H$_{2}$Np$_{2}$SSe (P-3m1); ML-r2SCAN meta-GGA; effective hole mass: 5.0 m0